# Predictions of a model fitted to DFT for materials that may not exist

Calculations on Ge<sub>2</sub>Rh<sub>3</sub>Cu<sub>3</sub> in Pmmm, No. 47 with ML-DFT-r2SCAN yield a B<sub>0</sub> of 199 GPa.

Calculations on the (001) facet of La<sub>2</sub>Rh<sub>5</sub>B<sub>4</sub> in Fmmm, No. 69 with ML-RPBE yield an adsorption energy of atomic oxygen at the GGA-RPBE level of -2.13 eV.

With ML-r2SCAN+rVV10, we obtain for the (111) facet of Pd<sub>2</sub>Te in Pnma, No. 62 a specific surface energy of 0.76 J/m^2.

Calculations on Ni2VO6 in P-31m with ML-DFT-r2SCAN yield a B<sub>0</sub> of 247 GPa.

Calculations on BaZnYTaO<sub>6</sub> in C2/m, No. 12 with ML-DFT-HSE06 yield a predicted band gap of 5.20 eV.

Calculations on Ga<sub>2</sub>O<sub>3</sub> (01−12) (corundum type) with an Ag (001) overlayer with ML-r2SCAN+rVV10 with HSE06 band edges yield an n-type barrier height of 1.26 eV.

Calculations on the (10-12) facet of YbZn<sub>2</sub>As<sub>2</sub> in P-3m1, No. 164 with ML-DFT-PBEsol yield an E<sub>vac</sub> − E<sub>F</sub> of 3.91 eV.

Calculations on Al (110) deposited on CoPt (001) with ML-r2SCAN+rVV10 (remark: this method failed a lab check) yield a work of separation W<sub>sep</sub> of 4.59 J/m^2.

Calculations on Sn<sub>2</sub>RhIr<sub>5</sub>B<sub>2</sub> in P4/mbm, No. 127 with ML-DFT-r2SCAN yield an E<sub>form</sub> of -0.17 eV/atom.

Calculations on Sr2Os6ZnIn in C2/m with ML-DFT-r2SCAN yield an E<sub>form</sub> of 0.04 eV/atom.

Calculations on Mn and Mo on each other's sites in MoMn2P4 in Immm (charge: 0) with ML-DFT-r2SCAN yield a defect formation energy E<sub>form</sub> of a closely spaced antisite pair of 0.92 eV.

With ML-DFT-HSE06, we obtain for the (01-12) facet of indium monosulfide in R3m, No. 160 (from the bulk band edges) a valence band maximum below the vacuum level of 5.81 eV.

With ML-DFT-r2SCAN, we obtain for a-Al<sub>2</sub>O<sub>3</sub> with an Au<sub>3</sub>Ru metal gate, interfacial oxygen 7 nm⁻² (remark: a learned potential made the glass) an unrelaxed work of adhesion of 2.05 J/m^2.

Calculations on amorphous Dy2Si2O7 on 4H-SiC with ML-r2SCAN with hybrid band edges (remark: a learned potential made the glass; this method failed a lab check; 4f levels left out) yield a conduction band offset E<sub>c</sub>(Dy<sub>2</sub>Si<sub>2</sub>O<sub>7</sub>) − E<sub>c</sub>(4H-SiC) of 1.58 eV.

With ML-DFT-r2SCAN, we obtain for a dilute Mn dopant in gallium in I4<sub>1</sub>/amd, No. 141 an impurity solution energy relative to its pure element of -0.05 eV.

Calculations on copper vacancy migration in CuInGaO<sub>4</sub> in R3m, No. 160 (ion charge: 2, path: the easiest) with ML-r2SCAN on a learned potential's paths yield a barrier height for migration of 1.10 eV.